Estimates only: a machine-learned model predicted what each named method would give, and no value below is a calculation or measurement. Some random noise has been added.

Estimated binding energy (positive if they attract) (between neutral defects) for the Cu-vacancy pair (Cu<sub>i</sub>–V<sub>Mg</sub>) in rock-salt MgO (ML-hybrid DFT (HSE06)): 9.0 eV.
Within the ML-hybrid DFT (HSE06) approximation, the pairing energy (positive if bound) for neutral pair from neutral constituents for Pd on Mg's site next to interstitial B in MgO (Fm-3m) takes the value 4.05 eV.
When the Li_N-Vac_Si associate in sinoite (disilicon dinitride oxide) is treated with ML-hybrid DFT (HSE06), the pairing energy (neutral pair from neutral constituents, energy released on pairing) is 6.3 eV.
The predicted Eb (neutral defects, positive = bound) for the (Ga_Hf + Y_Hf) complex in HfZrO4 (Pc, monoclinic, alloy in an ordered configuration), using ML-hybrid DFT (HSE06), is 0.5 eV.
According to ML-hybrid DFT (HSE06), the binding energy of the complex for neutral defects (positive means attraction) for As on Si's site next to Sb on N's site in beta-Si3N4 (P63/m) equals about 1.27 eV.
Our ML-hybrid DFT (HSE06) estimate of the binding energy (positive if they attract) (between neutral defects) for a Pd_Ti-N_O pair in anatase (TiO2) is about 1.1 eV.
For a nearest-neighbor Be_Si–H_i pair in tetragonal zirconium(IV) silicate (I4_1/amd, #141), the Eb for neutral pair from neutral constituents (isolated defects minus complex) at the ML-hybrid DFT (HSE06) level of theory is 5.4 eV.
As for Bi on N's site next to Cu on Si's site in Si2N2O (Cmc21), the binding energy for neutral pair from neutral constituents (> 0 is attractive) with ML-hybrid DFT (HSE06) comes out at 5.1 eV.
The short answer is that the ML-hybrid DFT (HSE06) association energy (energy cost of separating the pair) for neutral defects for a titanium-vacancy complex (VC–TiC) in diamond (C) is 7.5 eV.
Result for the first-neighbour pair formed by Bi at a site normally held by Mo and an empty Te lattice site in single-layer MoTe2, ML-hybrid DFT (HSE06) level, pair binding strength (energy by which the neutral pair lies below its separate neutral constituents): 1.7 eV.
The pair binding energy (neutral pair from neutral constituents, energy released on pairing) for antimony substituting for selenium next to a hydrogen interstitial defect in ZnSe, according to ML-hybrid DFT (HSE06), is 3.0 eV.
